Learned estimates of DFT results for possibly hypothetical materials.

Calculations on an InIr<sub>2</sub>Ru<sub>7</sub>Se<sub>16</sub>O(1 0 0) slab (space group I-43m) with ML-r²SCAN yield a H adsorption energy (r2SCAN) of -0.54 eV.

With ML-r2SCAN+rVV10, we obtain for amorphous Si57Ge26Ca17 oxide (remark: a learned potential made the glass) a density of 2.89 g cm⁻³.

Calculations on CdZn2AsI3 (space group Pm) with ML-r2SCAN+rVV10 yield a m<sub>h</sub> of 0.45 m₀.

Calculations on the β-Al<sub>0.25</sub>In<sub>0.25</sub>Ga<sub>1.5</sub>O<sub>3</sub>/β-AlGaO<sub>3</sub> heterojunction, (010) orientation, at the in-plane lattice constant of β-In<sub>0.25</sub>Ga<sub>1.75</sub>O<sub>3</sub> with an ML model of a dielectric-dependent hybrid with spin–orbit coupling (remark: this method failed a lab check) yield a valence band offset E<sub>v</sub>(β-Al<sub>0.25</sub>In<sub>0.25</sub>Ga<sub>1.5</sub>O<sub>3</sub>) − E<sub>v</sub>(β-AlGaO<sub>3</sub>) of 0.00 eV.

Calculations on PdGe on AlN(000-1) with ML-r²SCAN yield a γ<sub>int</sub> of 2.03 J/m².

With ML-r²SCAN, we obtain for Au<sub>2</sub>Ni<sub>16</sub>Ga (space group R3m) a rigidity modulus of 79 GPa.

Calculations on one palladium and one lanthanum atom with their lattice sites swapped in Ca<sub>3</sub>LaPd<sub>12</sub> (space group Pm-3m) (charge: 0) with ML-r²SCAN yield a formation energy of a close antisite pair of 1.46 eV.

Calculations on Mg<sub>0.39</sub>Al<sub>0.36</sub>Si<sub>0.25</sub>O<sub>x</sub> glass with an ML model of a learned potential yield a density of 2.73 g cm⁻³.

With ML-r²SCAN, we obtain for V<sub>S</sub><sup>0</sup> in Al<sub>8</sub>Cd<sub>27</sub>Si<sub>9</sub>Se<sub>8</sub>S<sub>24</sub> (space group R3m) (S-rich) a formation enthalpy of 3.03 eV.

Calculations on 2L-ONiTe<sub>5</sub> with ML-r2SCAN+rVV10 (remark: this method failed a lab check) yield an energy per unit area required to separate the layers of 0.412 J/m².

With ML-r²SCAN, we obtain for bromine in nickel at 450 K a free energy of grain boundary segregation of -1.30 eV.

Calculations on Os (0001) on top of TiC (001) with ML-r2SCAN+rVV10 (remark: this method failed a lab check) yield a reversible work per unit area to separate the interface into two free surfaces of 3.74 J/m².

With ML-r²SCAN, we obtain for magnesium in nickel at 500 K a free energy of grain boundary segregation of -0.58 eV.

With ML-r2SCAN+rVV10 with HSE06 band edges, we obtain for monolayer α-In2Se3 (octahedral In down) on VN(100) (remark: this method failed a lab check) an electron injection barrier of -0.50 eV.

Calculations on tetragonal WSi<sub>2</sub> (001) with a tetragonal CuAl<sub>2</sub> (110) overlayer with ML-r2SCAN+rVV10 (remark: this method failed a lab check) yield a work per unit area to separate the interface into two free surfaces of 2.72 J/m².

With ML-r²SCAN, we obtain for Np<sub>4</sub>O (space group R-3) a rigidity modulus of 52 GPa.

With ML-r2SCAN with HSE06 band edges, we obtain for interstitial N in CaMgSn2N4 (space group R-3m) (remark: further charges may be stable) a trap level E<sub>t</sub> − E<sub>v</sub> (0/−) of 2.10 eV.

With ML-r²SCAN, we obtain for Ba<sub>12</sub>Ru<sub>3</sub>S<sub>17</sub> (space group Immm) an estimated E<sub>gap</sub> of 0.00 eV.

Calculations on V on Ti's site in TiV2O7 (space group Pa-3) with ML-DD-RSH-CAM (remark: further charges may be stable) yield a trap level E<sub>t</sub> − E<sub>v</sub> (0/−) of 2.80 eV.

Calculations on Mg<sub>2</sub>Sc<sub>3</sub>VAs<sub>8</sub> (space group R-3m) with ML-HSE yield an estimated E<sub>gap</sub> of 0.00 eV.

With ML-r²SCAN, we obtain for TiMg7Sr2 (space group P-3m1) an estimated E<sub>gap</sub> of 0.00 eV.

Calculations on a calcium molybdenum oxide(0 0 1) slab (space group I4<sub>1</sub>/a) (from the bulk band edges) with ML-HSE yield a valence band maximum below the vacuum level of 8.56 eV.

With ML-r2SCAN+rVV10 with HSE06 band edges, we obtain for fcc Rh (110) on rhombohedral Ge<sub>4</sub>As<sub>2</sub>Te<sub>7</sub> (0001) (remark: this method failed a lab check) an electron injection barrier of 0.19 eV.

Calculations on Sr<sub>2</sub>MgNiBi (space group P4/mmm) with ML-r2SCAN+rVV10 yield an estimated E<sub>gap</sub> of 0.00 eV.

Calculations on amorphous Ag76Al13Zr11 oxynitride with 11% N with ML-r²SCAN (remark: a learned potential made the glass) yield a low-frequency dielectric constant of 17.0.

Calculations on amorphous Y83Ba17 oxynitride with 60% N with ML-r2SCAN+rVV10 (remark: a learned potential made the glass) yield a Young's modulus of 78 GPa.

Calculations on the (110) surface of YW4B4 (space group P42/n) with ML-r²SCAN yield a vacuum work function of 3.02 eV.

With ML-r²SCAN, we obtain for Bi24O33(TaO4)2 (space group P222) a m<sub>h</sub> of 4.2 m₀.

Calculations on BaLaSmCuO5 (space group Cmmm) with ML-r2SCAN+rVV10 yield a bulk modulus of 133 GPa.

With ML-r²SCAN, we obtain for V<sub>Cr</sub><sup>0</sup> in CrGa<sub>4</sub>Ge (space group C2/m) (Cr-rich) a formation enthalpy of 0.86 eV.

With ML-r2SCAN+rVV10 with HSE06 band edges, we obtain for Pt(110) on top of K2PtCl4(001) (remark: this method failed a lab check) an electron injection barrier of 1.03 eV.

Calculations on Mg<sub>2</sub>SnTe<sub>3</sub>F<sub>2</sub> (space group Pnma) with ML-HSE yield an electronic part of the relative permittivity (ε<sub>el</sub>) of 6.70.